Machine-learning estimates, not calculations

We ran ML-r2SCAN+rVV10 on a calcium telluride (100) [Fm$\bar{3}$m]/potassium bromide (100) [Fm$\bar{3}$m] stack and found that its work per unit area to separate the interface into two free surfaces is 0.55 J/m2.
When Rh(111) on Al2SiO5(101) (andalusite structure) is calculated with ML-r2SCAN+rVV10 (remark: this method failed a lab check: a work of adhesion's change between two substrates), the reversible work per unit area to separate the interface into two free surfaces is 1 J/m2.
We ran ML-r2SCAN+rVV10 on a copper dialuminide (110) [I4/mcm]/yttrium monoselenide (100) [Fm$\bar{3}$m] stack and found that its work per unit area to separate the interface into two free surfaces is 1.64 J/m2.
When P-3m1 NiTe2(0001) on Immm Nb3B4(001) is calculated with ML-r2SCAN+rVV10, the work per unit area to separate the interface into two free surfaces is 2.61 J/m2.
We ran ML-r2SCAN+rVV10 on a Zr$_{5}$Te$_{6}$(10$\bar{1}$0) [P$\bar{3}$m1]/LaOS(110) [Cmce] stack (remark: this method failed a lab check: work of separation) and found that its work per unit area to separate the interface into two free surfaces is 1.12 J/m2.
When a Na$_{2}$HgO$_{2}$(001) [I4/mmm]/calcium orthostannate (101) [Pbam] stack is calculated with ML-r2SCAN+rVV10, the work per unit area to separate the interface into two free surfaces is 0.69 J/m2.
When Fm-3m Al(110) on P21/c Pd7Se2(001) is calculated with ML-r2SCAN+rVV10, the work per unit area to separate the interface into two free surfaces is 3.9 J/m2.
When Pnma PtSi(011) on Fm-3m Pd(100) is calculated with ML-r2SCAN+rVV10, the work per unit area to separate the interface into two free surfaces is 3.88 J/m2.
When a thorium(IV) nitride (01$\bar{1}$5) [R$\bar{3}$m]/zinc silicon nitride (100) [Pna2$_{1}$] stack is calculated with ML-r2SCAN+rVV10, the work per unit area to separate the interface into two free surfaces is 1.88 J/m2.
We ran ML-r2SCAN+rVV10 on a gallium antimonide (111)B [F$\bar{4}$3m]/PdP$_{2}$O$_{6}$(210) [Pmna] stack and found that its work per unit area to separate the interface into two free surfaces is 1.08 J/m2.
When a LaCu$_{2}$(10$\bar{1}$1) [P6/mmm]/Ge$_{4}$As$_{2}$Te$_{7}$(0001) [R$\bar{3}$m] stack is calculated with ML-r2SCAN+rVV10 (remark: this method failed a lab check: work of separation), the work per unit area to separate the interface into two free surfaces is 1.27 J/m2.
We ran ML-r2SCAN+rVV10 on sodium chloride (001) with a zinc(0001) overlayer (remark: this method failed a lab check: a work of adhesion's change between two substrates) and found that its reversible work per unit area to separate the interface into two free surfaces is 0.28 J/m2.